Machine-learning estimates, not calculations

Formula  Space group  Case  Functional  Result
alpha-quartz silica  -  pair made of potassium in an interstitial position and carbon in an interstitial position  ML-predicted HSE06  pair binding energy (Cᵢ²⁺ + Kᵢ⁺ -> (Cᵢ-Kᵢ)³⁺, energy cost of separating the pair) -1.31 eV
α-Al2O3  R-3c  F on O's site next to Ta on Al's site  estimated HSE06  pair binding energy (F_O⁺ + Ta_Al⁰ -> (F_O-Ta_Al)⁺, energy cost of separating the pair) 0.29 eV
wurtzite AlN  P63mc  Ta on Al's site next to Ta on Al's site  ML-predicted HSE06  pair binding energy (EF at the VBM, energy cost of separating the pair) -1.91 eV
rutile tin dioxide  P4₂/mnm, no. 136  pair made of a substitutional niobium impurity at the tin site and a substitutional beryllium impurity at the tin site  surrogate HSE06  pair binding energy (Be_Sn⁺ + Nb_Sn⁺ -> (Be_Sn-Nb_Sn)²⁺, energy cost of separating the pair) 0.12 eV
wurtzite GaN  P63mc  Be on Ga's site next to interstitial Ga  ML-predicted HSE06  pair binding energy (neutral defects, energy cost of separating the pair) 5.09 eV
magnesium oxide (MgO)  Fm3̄m, no. 225  pair made of sodium in an interstitial position and a substitutional niobium impurity at the magnesium site  surrogate HSE06  pair binding energy (Nb_Mg⁺ + Naᵢ⁺ -> (Nb_Mg-Naᵢ)²⁺, energy cost of separating the pair) -0.27 eV
monoclinic gallium oxide  -  pair made of a substitutional lithium impurity at the gallium site and a substitutional bromine impurity at the oxygen site  ML-predicted HSE06  pair binding energy (Fermi level at the host's own trapped hole's level, energy cost of separating the pair) 1.17 eV
ferroelectric orthorhombic hafnium oxide  -  pair made of sodium in an interstitial position and a substitutional lanthanum impurity at the hafnium site  ML-estimated HSE06  pair binding energy (La_Hf⁰ + Naᵢ⁺ -> (La_Hf-Naᵢ)⁺, energy cost of separating the pair) 0.15 eV
rutile germanium dioxide  -  pair made of beryllium in an interstitial position and a substitutional tantalum impurity at the germanium site  ML-HSE06  pair binding energy (EF at the CBM, energy cost of separating the pair) -0.04 eV
zinc-blende gallium arsenide  F4̄3m, no. 216  pair made of a substitutional antimony impurity at the gallium site and a substitutional germanium impurity at the gallium site  ML-predicted HSE06  pair binding energy (Ge_Ga⁺ + Sb_Ga²⁺ -> (Ge_Ga-Sb_Ga)³⁺, energy cost of separating the pair) -0.57 eV
zinc-blende indium phosphide  -  pair made of vanadium in an interstitial position and hydrogen in an interstitial position  surrogate HSE06  pair binding energy (neutral defects, energy cost of separating the pair) 1.19 eV
ordered Hf₀.₅Zr₀.₅O₂  Pc, no. 7  pair made of a substitutional zinc impurity at the zirconium site and a substitutional lanthanum impurity at the zirconium site, ordered mixed crystal  ML-estimated HSE06  pair binding energy (EF at the CBM, energy cost of separating the pair) -0.18 eV
4H-SiC  P63mc  Re on C's site next to interstitial Li  ML-estimated HSE06  pair binding energy (EF at midgap, energy cost of separating the pair) 0.3 eV
hafnon (hafnium silicate)  -  pair made of a substitutional yttrium impurity at the silicon site and a substitutional silver impurity at the silicon site  ML-HSE06  pair binding energy (neutral defects, energy cost of separating the pair) 0.65 eV
hexagonal La2O3  P-3m1  N on O's site next to interstitial Be  ML-HSE06  pair binding energy (neutral defects, energy cost of separating the pair) 1.69 eV
diamond cubic Si  Fd-3m  P on Si's site next to Re on Si's site  ML-HSE06  pair binding energy (P_Si⁺ + Re_Si⁰ + e⁻ -> (P_Si-Re_Si)⁰, energy cost of separating the pair) 0.72 eV
wurtzite BeO  P63mc  Zr on Be's site next to Zr on Be's site  estimated HSE06  pair binding energy (Zr_Be²⁻ + Zr_Be²⁻ -> (Zr_Be-Zr_Be)⁴⁻, energy cost of separating the pair) 1.5 eV
beta-silicon nitride  -  pair made of a substitutional gallium impurity at the silicon site and a substitutional iron impurity at the silicon site  ML-predicted HSE06  pair binding energy (Fe_Si⁺ + Ga_Si⁰ -> (Fe_Si-Ga_Si)⁺, energy cost of separating the pair) 0.44 eV
alpha-germanium  -  pair made of a substitutional nitrogen atom and a substitutional potassium atom  ML-estimated HSE06  pair binding energy (EF at the CBM, energy cost of separating the pair) 2.01 eV
bixbyite indium oxide  -  pair made of nitrogen in an interstitial position and a substitutional gallium impurity at the indium site  ML-estimated HSE06  pair binding energy (Ga_In⁰ + Nᵢ²⁺ -> (Ga_In-Nᵢ)²⁺, energy cost of separating the pair) 0.61 eV
sinoite (disilicon dinitride oxide)  -  pair made of a substitutional strontium impurity at the silicon site and a substitutional magnesium impurity at the silicon site  estimated HSE06  pair binding energy (EF at the VBM, energy cost of separating the pair) 1.49 eV
IGZO (InGaZnO₄)  P2/m, no. 10  pair made of a substitutional tungsten impurity at the indium site and a substitutional lanthanum impurity at the indium site, ordered mixed crystal  ML-predicted HSE06  pair binding energy (La_In⁰ + W_In⁺ -> (La_In-W_In)⁺, energy cost of separating the pair) 0.15 eV
hexagonal boron nitride  -  pair made of a substitutional tantalum impurity at the boron site and a substitutional lanthanum impurity at the boron site  estimated HSE06  pair binding energy (La_B⁰ + Ta_B⁺ -> (La_B-Ta_B)⁺, energy cost of separating the pair) 1.12 eV
anatase (titanium dioxide)  -  pair made of a substitutional iodine impurity at the oxygen site and a substitutional carbon impurity at the titanium site  ML-HSE06  pair binding energy (Fermi level at the host's own trapped hole's level, energy cost of separating the pair) 1.79 eV